crystal, space group, method, E_form [eV/atom]
Nb3RhIr2, P4/mmm, ML-DFT-r2SCAN, -0.55
Ca8NbSnAs6, I4/m, ML-r2SCAN+rVV10, -1.16